Q: What does ML-r²SCAN on a learned potential's paths give for vacancy-mediated cobalt self-diffusion in YCo₂Zn (space group Pmma) (path: the easiest)?
A: The migration energy is 1.10 eV.

Q: What does ML-HSE06 on a learned potential's paths give for vacancy-mediated oxygen self-diffusion in YScAl₂O₆ (space group I4₁/a) (ion charge: -2, path: the easiest)?
A: The migration energy is 0.64 eV.

Task: estimate the ML-r²SCAN on a learned potential's paths result for Al migration by the interstitial mechanism in Ga3AlAs4 (space group P-43m) (charge: 3, path: the easiest).
Answer: migration energy 1.00 eV

Task: estimate the ML-r²SCAN+rVV10 on a learned potential's paths result for interstitial tellurium diffusion in BeCd₇Te₈ (space group F4̄3m) (path: the easiest).
Answer: migration energy 0.19 eV

Task: estimate the ML-r²SCAN on a learned potential's paths result for interstitial germanium diffusion in Ca₂GeB₂O₇ (space group P4̄2₁m) (ion charge: 2, path: the easiest).
Answer: migration energy 0.77 eV

Q: What does ML-HSE06 on a learned potential's paths give for interstitial calcium diffusion in Sr₂CaS₃ (space group Pnma) (ion charge: 2, path: the easiest)?
A: The migration energy is 0.89 eV.

Q: What does ML-HSE06 on a learned potential's paths give for S migration by the vacancy mechanism in Np2UCS3N2 (space group C2/m) (charge: -2, path: the easiest)?
A: The migration energy is 0.98 eV.

Q: What does ML-r²SCAN+rVV10 on a learned potential's paths give for vacancy-mediated germanium self-diffusion in α-Eu₂GeS₄ (ion charge: 1, path: the easiest)?
A: The migration energy is 1.16 eV.

Q: What does ML-r²SCAN on a learned potential's paths give for vacancy-mediated boron self-diffusion in NbB (space group Cmcm) (path: the easiest)?
A: The migration energy is 1.61 eV.

Q: What does ML-HSE06 on a learned potential's paths give for vacancy-mediated strontium self-diffusion in SrO (space group Fm3̄m) (ion charge: 2, path: the easiest)?
A: The migration energy is 1.72 eV.

Task: estimate the ML-HSE06 on a learned potential's paths result for vacancy-mediated oxygen self-diffusion in Sc₂ZrO₅ (space group Cmcm) (ion charge: -2, path: the easiest).
Answer: migration energy 0.94 eV

Q: What does ML-HSE06 on a learned potential's paths give for Y migration by the vacancy mechanism in SmY7Fe8O24 (space group P21) (charge: 3, path: the easiest)?
A: The migration energy is 3.13 eV.